Approximate values from a learned model for possibly hypothetical materials (not calculations):

We ran ML-r²SCAN on tetragonal CuPd₃Te (I4mm, No. 107) and found that its visible light transmittance of a 10 nm film is 25.9 %.
When tetragonal ordered IrGa₀.₈Al₀.₂ (P4/mmm, No. 123) is calculated with ML-r²SCAN, the visible light transmittance of a 10 nm film is 30.4 %.
We ran ML-r²SCAN on monoclinic Mg₂Mn₃₉GaSi₁₁ (P2₁/m, No. 11) and found that its visible light transmittance of a 10 nm film is 22.2 %.
When monoclinic Sr₃Ni₂Cu₄ (C2/m, No. 12) is calculated with ML-r²SCAN, the visible light transmittance of a 10 nm film is 33.2 %.
When orthorhombic Ti₃Ni₂Zn (Pmm2, No. 25) is calculated with ML-r²SCAN, the visible light transmittance of a 10 nm film is 22.6 %.
When tetragonal Zr₆Sc₃Al₂Ge (P4/mmm, No. 123) is calculated with ML-r²SCAN, the visible light transmittance of a 10 nm film is 23.5 %.
When triclinic Y₁₂Hf₃TaPt₄Rh₁₀ (P1, No. 1) is calculated with ML-r²SCAN, the visible light transmittance of a 10 nm film is 28.8 %.
When cubic Ni₈RhS₈ (Fm-3m, No. 225) is calculated with ML-r²SCAN, the visible light transmittance of a 10 nm film is 25.5 %.